# Approximate values from a learned model for real and hypothetical materials (not simulated directly)

[ML-r2SCAN+rVV10 with HSE06 band edges] I41md NbAs(101) on Pnma GeSe(100) (remark: this method failed a lab check): electron barrier height = 0.50 eV
[ML-DFT (PBEsol)] Mn2Ga2Si in P-3m1, trigonal: room-temperature resistivity = 34.5 μΩ·cm
[ML-r2SCAN+rVV10] Pm-3m ScPt(110) grown on Cmce Ga(001) (remark: this method failed a lab check): ideal work of separation = 2.12 J/m²
[ML-DFT (r2SCAN)] Sr2RhIr3Al4 in P-4m2: Drude plasma energy ħΩ_p = 3.73 eV
[ML-r2SCAN+rVV10 with HSE06 band edges] Cmc21 SrBi2Ta2O9(110)/Fm-3m ScN(100) heterointerface: ΔE_v (film relative to the substrate) = -2.43 eV
[ML-DFT (r2SCAN)] Ba2TiSe4 in P21/m, monoclinic: bulk modulus B = 28.5 GPa
[ML-r2SCAN+rVV10] Mg(0001) on Bi2O3(−101) (bismite structure) (remark: this method failed a lab check): ideal work of separation = 1.17 J/m²
[ML-r2SCAN+rVV10] melt-quenched amorphous Al0.91Si0.09O0.62N0.62 (remark: a learned potential made the glass): density = 3.09 g cm⁻³
[ML-r2SCAN with HSE06's shift] melt-quenched amorphous B2O3–Nb2O5–ZnO (31 mol% B2O3, 24 mol% Nb2O5, 45 mol% ZnO) (remark: a learned potential made the glass; this method failed a lab check): predicted Tauc bandgap E_g = 4.46 eV
[ML-r2SCAN+rVV10 with HSE06 band edges] F-43m CdS(100) on Fm-3m LiBr(100): ΔE_v (film relative to the substrate) = 1.02 eV
[ML-r2SCAN with hybrid band edges] a-Hf0.9Sr0.1O1.63N0.18–4H-SiC interface (remark: a learned potential made the glass; this method failed a lab check): conduction band offset (CBO, barrier for electrons) = 0.63 eV
[ML-r2SCAN+rVV10 with HSE06 band edges] I4/mmm Ba2ZnN2(001)/Fm-3m Ba2MgWO6(110) heterointerface: ΔE_v (film relative to the substrate) = 3.64 eV
[ML-hybrid DFT (HSE06)] Ti2Sn3O10 in P-421m, tetragonal: predicted electronic band gap = 3.56 eV
[ML-HSE06 + SOC] Si0.625Ge0.375/Al0.6875Ga0.3125As on Si0.75Ge0.25(110) (remark: this method failed a lab check): ΔE_c (second layer relative to the first layer) = 0.07 eV
[ML-r2SCAN+rVV10] ordered Cd0.25Zn0.75SiP2 in P-4, tetragonal: formation energy = -0.35 eV atom⁻¹
[ML-DFT (r2SCAN)] La2NiGeO6 in R-3: static relative permittivity = 24.4